compound	space group	theory	estimated band-gap energy [eV]
Zn$_3$AlAs$_3$	No. 5	ML-HSE06	1.06
Rb2La2Ta5Se2S3	P3m1	ML-HSE06	0.00
Ba$_6$Ra$_4$Ge$_5$S$_{20}$	No. 1	ML-DD-RSH-CAM with spin-orbit coupling	4.00
Fr$_{10}$MnGa$_9$O$_{20}$(OH)$_4$	No. 1	ML-HSE06	2.01